Values estimated by a neural network for materials that may not exist (not calculations)

Within ML-r2SCAN+rVV10 with HSE06 band edges, a Ga(010) contact to 1L-SnSe2 (remark: this method failed a lab check) is found to have an electron Schottky barrier of 0.37 eV.

Within ML-r2SCAN+rVV10 with HSE06 band edges, monolayer MoSSe (S side down) on V(110) (remark: this method failed a lab check) is found to have an electron Schottky barrier of 0.77 eV.

Within ML-r2SCAN+rVV10 with HSE06 band edges, a Sb(01-12) contact to 1L-BiOBr (remark: this method failed a lab check) is found to have an electron Schottky barrier of -0.29 eV.

Within ML-r2SCAN+rVV10 with HSE06 band edges, a CoSi2(111) contact to 1L-WSe2 (remark: this method failed a lab check) is found to have an electron Schottky barrier of 1.49 eV.

Within ML-r2SCAN+rVV10 with HSE06 band edges, a TiTe2 contact to 1L-InSe (remark: this method failed a lab check) is found to have an electron Schottky barrier of 0.92 eV.

a Re(10-10) contact to 1L-ZrSe2 was studied in ML-r2SCAN+rVV10 with HSE06 band edges (remark: this method failed a lab check), where its electron Schottky barrier equals 0.43 eV.

a ZrSiTe contact to 1L-ZrS2 was studied in ML-r2SCAN+rVV10 with HSE06 band edges (remark: this method failed a lab check), where its electron Schottky barrier equals 0.29 eV.

a Ta(110) contact to 1L-BiOI was studied in ML-r2SCAN+rVV10 with HSE06 band edges (remark: this method failed a lab check), where its electron Schottky barrier equals -0.63 eV.

a Nb2CS2 contact to 1L-SnS was studied in ML-r2SCAN+rVV10 with HSE06 band edges (remark: this method failed a lab check), where its electron Schottky barrier equals 1.90 eV.

Within ML-r2SCAN+rVV10 with HSE06 band edges, a TaS2 contact to 1L-PdSe2 (remark: this method failed a lab check) is found to have an electron Schottky barrier of 1.82 eV.

Within ML-r2SCAN+rVV10 with HSE06 band edges, a TiC(100) contact to 1L-PdSe2 (remark: this method failed a lab check) is found to have an electron Schottky barrier of 0.93 eV.

Within ML-r2SCAN+rVV10 with HSE06 band edges, monolayer WSe2 on Ti2CCl2 (remark: this method failed a lab check) is found to have an electron Schottky barrier of 1.25 eV.

Within ML-r2SCAN+rVV10 with HSE06 band edges, a RuO2(110) contact to 1L-SnSe2 (remark: this method failed a lab check) is found to have an electron Schottky barrier of 0.43 eV.

monolayer PdS2 on ZrSiS was studied in ML-r2SCAN+rVV10 with HSE06 band edges (remark: this method failed a lab check), where its electron Schottky barrier equals 0.83 eV.

Within ML-r2SCAN+rVV10 with HSE06 band edges, an Ag(110) contact to 1L-Bi2Te3 (remark: this method failed a lab check) is found to have an electron Schottky barrier of -0.84 eV.

Within ML-r2SCAN+rVV10 with HSE06 band edges, monolayer SnS2 on Re(0001) (remark: this method failed a lab check) is found to have an electron Schottky barrier of 0.83 eV.

Within ML-r2SCAN+rVV10 with HSE06 band edges, a ZrC(100) contact to 1L-MoSe2 (remark: this method failed a lab check) is found to have an electron Schottky barrier of 0.34 eV.

Within ML-r2SCAN+rVV10 with HSE06 band edges, monolayer ZrSe2 on V(110) (remark: this method failed a lab check) is found to have an electron Schottky barrier of 0.38 eV.

an Au(111) contact to 1L-BiOCl was studied in ML-r2SCAN+rVV10 with HSE06 band edges (remark: this method failed a lab check), where its electron Schottky barrier equals 0.13 eV.

a PtTe2 contact to 1L-MoSe2 was studied in ML-r2SCAN+rVV10 with HSE06 band edges (remark: this method failed a lab check), where its electron Schottky barrier equals 0.62 eV.

Within ML-r2SCAN+rVV10 with HSE06 band edges, a PtTe2 contact to 1L-PdSe2 (remark: this method failed a lab check) is found to have an electron Schottky barrier of 0.77 eV.

Within ML-r2SCAN+rVV10 with HSE06 band edges, an Al(111) contact to 1L-SnS2 (remark: this method failed a lab check) is found to have an electron Schottky barrier of 0.88 eV.

monolayer GaS on Hf(0001) was studied in ML-r2SCAN+rVV10 with HSE06 band edges (remark: this method failed a lab check), where its electron Schottky barrier equals 1.67 eV.

a CoSi2(110) contact to 1L-MoSe2 was studied in ML-r2SCAN+rVV10 with HSE06 band edges (remark: this method failed a lab check), where its electron Schottky barrier equals 0.68 eV.

a TaC(100) contact to 1L-PtSe2 was studied in ML-r2SCAN+rVV10 with HSE06 band edges (remark: this method failed a lab check), where its electron Schottky barrier equals 0.58 eV.

a NbN(100) contact to 1L-MoSi2N4 was studied in ML-r2SCAN+rVV10 with HSE06 band edges (remark: this method failed a lab check), where its electron Schottky barrier equals -0.15 eV.

Within ML-r2SCAN+rVV10 with HSE06 band edges, monolayer BiOBr on VS2 (remark: this method failed a lab check) is found to have an electron Schottky barrier of 0.79 eV.

a Pd(100) contact to 1L-GaTe was studied in ML-r2SCAN+rVV10 with HSE06 band edges (remark: this method failed a lab check), where its electron Schottky barrier equals 0.98 eV.

monolayer PtS2 on Cu(111) was studied in ML-r2SCAN+rVV10 with HSE06 band edges (remark: this method failed a lab check), where its electron Schottky barrier equals 1.02 eV.

Within ML-r2SCAN+rVV10 with HSE06 band edges, a TiS2 contact to 1L-BiOBr (remark: this method failed a lab check) is found to have an electron Schottky barrier of 1.07 eV.

Within ML-r2SCAN+rVV10 with HSE06 band edges, a Cu(100) contact to 1L-Bi2Se3 (remark: this method failed a lab check) is found to have an electron Schottky barrier of -0.80 eV.

Within ML-r2SCAN+rVV10 with HSE06 band edges, monolayer MoSSe (Se side down) on Nb(100) (remark: this method failed a lab check) is found to have an electron Schottky barrier of 0.82 eV.